crystal  functional  remark  result
LaInO3/AgTaO3 on KTa0.75Nb0.25O3(001)  an ML model of a dielectric-dependent hybrid+SOC  this method failed a lab check  VBM of LaInO3 relative to AgTaO3 -0.41 eV
AgTa0.25Sb0.75O3/PbSnO3 on LaLuO3(001)  an ML model of a dielectric-dependent hybrid+SOC  this method failed a lab check  VBM of AgTa0.25Sb0.75O3 relative to PbSnO3 0.02 eV
BaTi0.5Hf0.5O3/KNb0.75Ta0.25O3 on a (001) AgTaO3 substrate  an ML model of a dielectric-dependent hybrid+SOC  this method failed a lab check  VBM of BaHf0.5Ti0.5O3 relative to KTa0.25Nb0.75O3 0.01 eV
Pb0.5Ca0.5TiO3/strontium stannate on a (001) SrTiO3 substrate  an ML model of a dielectric-dependent hybrid+SOC  this method failed a lab check  VBM of Ca0.5Pb0.5TiO3 relative to SrSnO3 2.09 eV
β-AlGaO3/β-Ga1.25Al0.75O3 on a (010) β-Al0.75In0.5Ga0.75O3 substrate  an ML model of a dielectric-dependent hybrid+SOC  this method failed a lab check  VBM of β-AlGaO3 relative to β-Al0.75Ga1.25O3 -0.03 eV
β-Al0.25In0.25Ga1.5O3/β-Ga1.25Al0.75O3 on a (010) β-Al0.5Ga1.5O3 substrate  an ML model of a dielectric-dependent hybrid+SOC  this method failed a lab check  VBM of β-Al0.25In0.25Ga1.5O3 relative to β-Al0.75Ga1.25O3 0.02 eV
β-Ga1.25Al0.75O3/β-Ga1.75In0.25O3 on a (−201) β-Al1.25Ga0.75O3 substrate  an ML model of a dielectric-dependent hybrid+SOC  this method failed a lab check  VBM of β-Al0.75Ga1.25O3 relative to β-In0.25Ga1.75O3 -0.32 eV
Ba0.5Pb0.5Hf0.75Ge0.25O3/potassium niobate on a (001) SrZr0.75Hf0.25O3 substrate  an ML model of a dielectric-dependent hybrid+SOC  this method failed a lab check  VBM of Ba0.5Pb0.5Hf0.75Ge0.25O3 relative to KNbO3 0.13 eV
β-Al0.5In0.5GaO3/β-Al1.5In0.25Ga0.25O3 on β-Ga2O3(010)  an ML model of a dielectric-dependent hybrid+SOC  this method failed a lab check  VBM of β-Al0.5In0.5GaO3 relative to β-Al1.5In0.25Ga0.25O3 0.40 eV
β-Ga0.75Al1.25O3/β-Al0.5In0.25Ga1.25O3 on a (001) β-Al1.25In0.5Ga0.25O3 substrate  an ML model of a dielectric-dependent hybrid+SOC  this method failed a lab check  VBM of β-Al1.25Ga0.75O3 relative to β-Al0.5In0.25Ga1.25O3 -0.24 eV
strontium stannate/Pb0.5Ca0.5SnO3 on a (001) Sr0.5Ca0.5Hf0.25Sn0.75O3 substrate  an ML model of a dielectric-dependent hybrid+SOC  this method failed a lab check  VBM of SrSnO3 relative to Ca0.5Pb0.5SnO3 -1.45 eV
potassium tantalate/lead hafnate on a (001) AgNbO3 substrate  an ML model of a dielectric-dependent hybrid+SOC  this method failed a lab check  VBM of KTaO3 relative to PbHfO3 -1.03 eV
BaTi0.25Hf0.75O3/NaSb0.25Nb0.75O3 on a (001) Ba0.5Sr0.5HfO3 substrate  an ML model of a dielectric-dependent hybrid+SOC  this method failed a lab check  VBM of BaHf0.75Ti0.25O3 relative to NaNb0.75Sb0.25O3 -0.26 eV
β-Al0.25In0.25Ga1.5O3/β-Al0.75In0.5Ga0.75O3 on a (010) β-In0.25Ga1.75O3 substrate  an ML model of a dielectric-dependent hybrid+SOC  this method failed a lab check  VBM of β-Al0.25In0.25Ga1.5O3 relative to β-Al0.75In0.5Ga0.75O3 0.00 eV
β-Ga0.5Al1.5O3/β-AlGa0.75In0.25O3 on a (−201) β-Al0.5In0.5GaO3 substrate  an ML model of a dielectric-dependent hybrid+SOC  this method failed a lab check  VBM of β-Al1.5Ga0.5O3 relative to β-AlIn0.25Ga0.75O3 -0.23 eV
sodium tantalate/strontium stannate on a (001) LaAlO3 substrate  an ML model of a dielectric-dependent hybrid+SOC  this method failed a lab check  VBM of NaTaO3 relative to SrSnO3 0.24 eV
BiYO3/SrZr0.25Hf0.75O3 on Sr0.5Pb0.5Hf0.75Ti0.25O3(001)  an ML model of a dielectric-dependent hybrid+SOC  this method failed a lab check  VBM of BiYO3 relative to SrZr0.25Hf0.75O3 1.46 eV
Na0.5K0.5TaO3/KNb0.25Ta0.75O3 on a (001) KNbO3 substrate  an ML model of a dielectric-dependent hybrid+SOC  this method failed a lab check  VBM of K0.5Na0.5TaO3 relative to KTa0.75Nb0.25O3 -0.03 eV
β-AlGaO3/β-AlGa0.5In0.5O3 on a (−201) β-Al0.75In0.25GaO3 substrate  an ML model of a dielectric-dependent hybrid+SOC  this method failed a lab check  VBM of β-AlGaO3 relative to β-AlIn0.5Ga0.5O3 -0.42 eV
SrTi0.5Hf0.5O3/K0.5Na0.5Ta0.25Nb0.75O3 on a (001) KNbO3 substrate  an ML model of a dielectric-dependent hybrid+SOC  this method failed a lab check  VBM of SrHf0.5Ti0.5O3 relative to K0.5Na0.5Ta0.25Nb0.75O3 -0.24 eV
β-Ga1.5Al0.5O3/β-Al1.25In0.25Ga0.5O3 on a (010) β-Al0.25Ga1.75O3 substrate  an ML model of a dielectric-dependent hybrid+SOC  this method failed a lab check  VBM of β-Al0.5Ga1.5O3 relative to β-Al1.25In0.25Ga0.5O3 0.21 eV
β-Al1.25In0.25Ga0.5O3/β-Al0.5In0.25Ga1.25O3 on a (001) β-Al1.25In0.5Ga0.25O3 substrate  an ML model of a dielectric-dependent hybrid+SOC  this method failed a lab check  VBM of β-Al1.25In0.25Ga0.5O3 relative to β-Al0.5In0.25Ga1.25O3 -0.28 eV
Pb0.5Ba0.5TiO3/SrGe0.25Ti0.75O3 on a (001) Ba0.5Pb0.5TiO3 substrate  an ML model of a dielectric-dependent hybrid+SOC  this method failed a lab check  VBM of Ba0.5Pb0.5TiO3 relative to SrTi0.75Ge0.25O3 0.70 eV
β-Ga1.75In0.25O3/β-Al0.75In0.5Ga0.75O3 on a (−201) β-AlGaO3 substrate  an ML model of a dielectric-dependent hybrid+SOC  this method failed a lab check  VBM of β-In0.25Ga1.75O3 relative to β-Al0.75In0.5Ga0.75O3 -0.16 eV